Surrogate-model predictions

ML-predicted r²SCAN+rVV10 gives P63/mmc Er(10-11) on R-3m HgIn(10-14) a work of separation of 2.5 J/m². ML-predicted r²SCAN+rVV10 predicts that Pm-3m LuMg(110) on Pnma Ru2Si(010) has a work of separation of 3.9 J/m². ML-predicted r²SCAN+rVV10 predicts that I4/mcm Zr2Si(101) on I4/mcm Hf2Ge(101) has a work of separation of 3.8 J/m². ML-predicted r²SCAN+rVV10 predicts that R-3m Bi2Te2Se(0001) on C2/c SrSiO3(10-1) has a work of separation of 0.3 J/m². ML-predicted r²SCAN+rVV10 predicts that Pnnm RuP2(010) on R-3 MgPdF6(0001) has a work of separation of 2.5 J/m². ML-predicted r²SCAN+rVV10 predicts that cubic ZrRu(110)/CsCl-type PrCd(100) has a work of separation of 2.7 J/m². ML-predicted r²SCAN+rVV10 gives hexagonal cobalt(0001)/hexagonal sodium antimonide (10-10) (remark: this method failed a lab check: work of separation) a work of separation of 1.1 J/m². ML-predicted r²SCAN+rVV10 gives tetragonal tantalum phosphide (101)/α-Pt2Si(112) a work of separation of 2.8 J/m².